Approximate values from a learned model:

monolayer WSi2N4 on NbC(100)
functional: ML-r2SCAN+rVV10 with HSE06 band edges
remark: this method failed a lab check
Schottky barrier to the conduction band: 0.48 eV

monolayer WSSe (Se side down) on Ti3C2Cl2
functional: ML-r2SCAN+rVV10 with HSE06 band edges
remark: this method failed a lab check
Schottky barrier to the conduction band: 1.35 eV

1L-WS2 supported on ZrTe2
functional: ML-r2SCAN+rVV10 with HSE06 band edges
remark: this method failed a lab check
Schottky barrier to the conduction band: 1.19 eV

monolayer h-BN on Ni(100)
functional: ML-r2SCAN+rVV10 with HSE06 band edges
remark: this method failed a lab check
Schottky barrier to the conduction band: 2.19 eV

1L-PtS2 supported on NiSi2(111)
functional: ML-r2SCAN+rVV10 with HSE06 band edges
remark: this method failed a lab check
Schottky barrier to the conduction band: 0.93 eV

monolayer SnSe2 on Ir(111)
functional: ML-r2SCAN+rVV10 with HSE06 band edges
remark: this method failed a lab check
Schottky barrier to the conduction band: 0.11 eV

1L-Sb2Te3 supported on NiSi2(111)
functional: ML-r2SCAN+rVV10 with HSE06 band edges
remark: this method failed a lab check
Schottky barrier to the conduction band: -0.16 eV

monolayer MoTe2 on Sb(0001)
functional: ML-r2SCAN+rVV10 with HSE06 band edges
remark: this method failed a lab check
Schottky barrier to the conduction band: 0.35 eV

1L-BiOBr supported on MoSi2(110)
functional: ML-r2SCAN+rVV10 with HSE06 band edges
remark: this method failed a lab check
Schottky barrier to the conduction band: -0.59 eV

monolayer SnSe2 on Pt(100)
functional: ML-r2SCAN+rVV10 with HSE06 band edges
remark: this method failed a lab check
Schottky barrier to the conduction band: 0.16 eV

monolayer MoSe2 on TiSe2
functional: ML-r2SCAN+rVV10 with HSE06 band edges
remark: this method failed a lab check
Schottky barrier to the conduction band: 1.54 eV

monolayer PtS2 on Zr(0001)
functional: ML-r2SCAN+rVV10 with HSE06 band edges
remark: this method failed a lab check
Schottky barrier to the conduction band: 1.83 eV

1L-HfSe2 supported on HfN(100)
functional: ML-r2SCAN+rVV10 with HSE06 band edges
remark: this method failed a lab check
Schottky barrier to the conduction band: 0.13 eV

1L-antimonene supported on Cu(100)
functional: ML-r2SCAN+rVV10 with HSE06 band edges
remark: this method failed a lab check
Schottky barrier to the conduction band: 0.74 eV

1L-SnSe supported on HfSiS
functional: ML-r2SCAN+rVV10 with HSE06 band edges
remark: this method failed a lab check
Schottky barrier to the conduction band: 1.30 eV

1L-GeSe supported on In(001)
functional: ML-r2SCAN+rVV10 with HSE06 band edges
remark: this method failed a lab check
Schottky barrier to the conduction band: 0.75 eV

1L-WSSe (S side down) supported on Rh(110)
functional: ML-r2SCAN+rVV10 with HSE06 band edges
remark: this method failed a lab check
Schottky barrier to the conduction band: 0.77 eV

monolayer arsenene on ZrN(100)
functional: ML-r2SCAN+rVV10 with HSE06 band edges
remark: this method failed a lab check
Schottky barrier to the conduction band: 0.31 eV

1L-BiOCl supported on Pt(100)
functional: ML-r2SCAN+rVV10 with HSE06 band edges
remark: this method failed a lab check
Schottky barrier to the conduction band: 0.16 eV

1L-PtSe2 supported on NiSi2(111)
functional: ML-r2SCAN+rVV10 with HSE06 band edges
remark: this method failed a lab check
Schottky barrier to the conduction band: 0.81 eV

monolayer ZrSe3 on Sn(100)
functional: ML-r2SCAN+rVV10 with HSE06 band edges
remark: this method failed a lab check
Schottky barrier to the conduction band: 0.41 eV

1L-PtTe2 supported on TiSe2
functional: ML-r2SCAN+rVV10 with HSE06 band edges
remark: this method failed a lab check
Schottky barrier to the conduction band: 0.98 eV

monolayer h-BN on HfTe2
functional: ML-r2SCAN+rVV10 with HSE06 band edges
remark: this method failed a lab check
Schottky barrier to the conduction band: 3.75 eV

1L-α-In2Se3 (tetrahedral In down) supported on MoSi2(110)
functional: ML-r2SCAN+rVV10 with HSE06 band edges
remark: this method failed a lab check
Schottky barrier to the conduction band: 0.15 eV